Surrogate-model predictions

1. diamond-cubic Ge, Cl interstitial in the first coordination shell of one Fe atom in an interstitial position: estimated HSE06 (remark: shallow levels aren't counted) transition level below conduction band (+1/0) 0.17 eV
2. rock-salt MgO, complex of K in place of one Mg atom and a Mg vacancy: ML-estimated HSE06 complex binding energy for total charge +1 2.56 eV